# Values estimated by a neural network for known or invented materials (not first-principles results)

ML-DFT-r2SCAN run on Sr10(PO4)6S in P-3, (0001) surface, from the bulk band edges finished: ionization potential = 4.21 eV
ML-r2SCAN+rVV10 run on NaB₃Se₅(100) surface in Pna2₁, no. 33, from the bulk band edges finished: ionization potential = 5.72 eV
ML-DFT-HSE06 run on barium copper oxide (BaCu₂O₃) in Immm, no. 71, (011)-oriented surface, from the bulk band edges finished: ionization potential = 3.36 eV
ML-DFT-r2SCAN run on sodium copper gallium oxide (NaCuGa₂O₄) in P-6m2, no. 187, (11-20)-oriented surface, from the bulk band edges finished: ionization potential = 4.21 eV
ML-DFT-HSE06 run on Po2S3F2 in P-1, (001) surface, from the bulk band edges finished: ionization potential = 6.65 eV
ML-DFT-HSE06 run on CaY2BeO5 in Pna21, (110) surface, from the bulk band edges finished: ionization potential = 5.87 eV
ML-DFT-HSE06 run on Na₄Li₂Cu₃Ir₃O₁₂(01-1) surface in P-1, no. 2, from the bulk band edges finished: ionization potential = 4.59 eV
ML-DFT-HSE06 run on barium silver oxide (Ba₄Ag₂O₇) in P2₁/c, no. 14, (10-1)-oriented surface, from the bulk band edges finished: ionization potential = 4.37 eV
ML-DFT-HSE06 run on cesium mercury tin telluride (Cs₂HgSnTe₄) in I-42m, no. 121, (110)-oriented surface, from the bulk band edges finished: ionization potential = 3.50 eV
ML-DFT-HSE06 run on RuTeS(110) surface in P2₁3, no. 198, from the bulk band edges finished: ionization potential = 5.68 eV
ML-r2SCAN+U run on barium copper plutonium oxide (Ba₂CuPuO₆) in I4/m, no. 87, (101)-oriented surface, from the bulk band edges finished: ionization potential = 4.44 eV
ML-DFT-HSE06 run on strontium calcium beryllium arsenide (SrCaBeAs₂) in Cmc2₁, no. 36, (010)-oriented surface, from the bulk band edges finished: ionization potential = 2.63 eV
ML-DFT-r2SCAN run on Cu9O2(AsO4)4(OH)2 in P-1, (01-1) surface, from the bulk band edges finished: ionization potential = 6.65 eV
ML-r2SCAN+rVV10 run on Li₂Mg₆Al₃AgTe₁₂(111) surface in P4₂, no. 77, from the bulk band edges finished: ionization potential = 5.72 eV
ML-DFT-HSE06 run on BaFe₂TeS₂(031) surface in Pmmn, no. 59, from the bulk band edges finished: ionization potential = 5.10 eV
ML-DFT-HSE06 run on MgTeO₃·6H₂O(02-21) surface in R3, no. 146, from the bulk band edges finished: ionization potential = 7.08 eV
ML-DFT-r2SCAN run on LaCrO₄F(31-1) surface in C2/m, no. 12, from the bulk band edges finished: ionization potential = 8.21 eV
ML-r2SCAN+rVV10 run on Sr2AlGeP in P21/m, (001) surface, from the bulk band edges finished: ionization potential = 2.18 eV
ML-DFT-HSE06 run on rock-salt CuO(110) surface, from the bulk band edges finished: ionization potential = 6.33 eV
ML-r2SCAN+rVV10 run on AgCd2InSe4 in I-42m, (101) surface, from the bulk band edges finished: ionization potential = 5.78 eV
ML-DFT-HSE06 run on calcium thorium palladium oxide (Ca₂Th₃PdO₈) in Cm, no. 8, (010)-oriented surface, from the bulk band edges finished: ionization potential = 4.29 eV
ML-DFT-r2SCAN run on Ac2GdBi2BrO7 in P4/mmm, (114) surface, from the bulk band edges finished: ionization potential = 4.73 eV
ML-DFT-HSE06 run on nickel protactinium oxide (Ni₃PaO₆) in Cmm2, no. 35, (131)-oriented surface, from the bulk band edges finished: ionization potential = 6.39 eV
ML-DFT-r2SCAN run on sodium nickel oxide (Na₂NiO₂) in Immm, no. 71, (118)-oriented surface, from the bulk band edges finished: ionization potential = 3.39 eV
ML-DFT-HSE06 run on C₁₂H₆KN₄O₂Se(010) surface in P2₁/m, no. 11, from the bulk band edges finished: ionization potential = 4.96 eV
ML-DFT-HSE06 run on Sr2GeWO6 in Fm-3m, (100) surface, from the bulk band edges finished: ionization potential = 3.09 eV
ML-DFT-r2SCAN run on CaSiTeO₆(010) surface in C2/c, no. 15, from the bulk band edges finished: ionization potential = 7.85 eV
ML-DFT-HSE06 run on indium zirconium nitride (InZr₃N₅) in Cm, no. 8, (110)-oriented surface, from the bulk band edges finished: ionization potential = 5.15 eV
ML-DFT-r2SCAN run on SrNb₂Cu₁₀Mo₃O₂₅(100) surface in Pnma, no. 62, from the bulk band edges finished: ionization potential = 6.22 eV
ML-DFT-HSE06 run on Rb2CaY2Tl4O11 in Cm, (401) surface, from the bulk band edges finished: ionization potential = 5.69 eV
ML-DFT-HSE06 run on beryllium aluminum oxide (Be₂Al₂O₅) in Pna2₁, no. 33, (011)-oriented surface, from the bulk band edges finished: ionization potential = 8.33 eV
ML-DFT-r2SCAN run on Ag₂Zr(PO₄)₂(10-10) surface in P-3, no. 147, from the bulk band edges finished: ionization potential = 7.48 eV